Task: estimate the ML-r2SCAN+rVV10 result for cobalt monoarsenide in F-43m.
Answer: F_vib including zero-point energy at 298 K -7 meV atom⁻¹

Task: estimate the ML-r2SCAN result for SmScGe in I4/mmm.
Answer: total DOS at the Fermi energy 0.49 per eV per atom